A fitted model's guesses for real and hypothetical materials.

formula & space group & functional & cohesive energy per atom with spin-orbit coupling (SOC) [eV per atom] \\
\hline
Zn$_{3}$In$_{4}$CoSb$_{8}$Pd$_{8}$ & P4/mmm & ML-r²SCAN & 3.26 \\
Au$_{3}$Pd$_{4}$Hf$_{2}$ & C2/m & ML-r²SCAN & 5.05 \\
TlPO$_{3}$ & P-42$_{1}$c & ML-r²SCAN & 4.66 \\
EuSc2Te4 & P2/m & ML-r2SCAN+rVV10 & 4.38 \\
C$_{18}$H$_{20}$Cl$_{6}$Ta$_{2}$O$_{2}$Pt & P-1 & ML-r2SCAN+rVV10 & 4.89 \\
Rh$_{2}$Ir$_{2}$Al$_{10}$TbCa & Immm & ML-r²SCAN & 4.87 \\
Pb$_{2}$Mo$_{3}$CoAlBr$_{2}$O$_{8}$ & P-1 & ML-r2SCAN+rVV10 & 5.08 \\
ZnInAu$_{2}$Sr & I-4m2 & ML-r²SCAN & 3.12 \\
AuTa$_{5}$ & C2/m & ML-r²SCAN & 6.95 \\
Ti$_{15}$Nb & Cmmm & ML-r²SCAN & 4.68 \\
AlScPtCo & F-43m & ML-r²SCAN & 5.24 \\
W$_{2}$Hg$_{2}$HfS$_{4}$O$_{2}$ & Pbam & ML-r2SCAN+rVV10 & 5.14 \\
Ir2Cu3Al3 & Pbam & ML-r²SCAN & 4.95 \\
BiSrF$_{5}$ & C2/c & ML-r²SCAN & 4.28 \\
Sr$_{4}$P$_{2}$IBr & R-3m & ML-r²SCAN & 3.79 \\
RhMo$_{4}$Ta$_{5}$ & P4/mmm & ML-r²SCAN & 6.85 \\
La2Pd6As & Fm-3m & ML-r²SCAN & 4.73 \\
TlGaBr4 & P21/c & ML-r2SCAN+rVV10 & 2.64 \\
Pt$_{6}$Sn$_{2}$Ga$_{3}$Sc$_{10}$ & Immm & ML-r²SCAN & 5.11 \\
RuCo$_{2}$Ga$_{3}$Mg$_{2}$Y$_{7}$ & P3m1 & ML-r²SCAN & 4.07 \\
Hf$_{7}$Sr$_{2}$O$_{16}$ & R-3 & ML-r²SCAN & 7.41 \\
Pt$_{6}$RuFe$_{5}$ & Cmmm & ML-r²SCAN & 5.29 \\
Ta$_{3}$Ba$_{2}$Li$_{2}$N$_{10}$ & I4/mmm & ML-r²SCAN & 5.54 \\
Pt$_{2}$Ir$_{2}$Ba$_{3}$Si$_{4}$ & Immm & ML-r²SCAN & 5.23 \\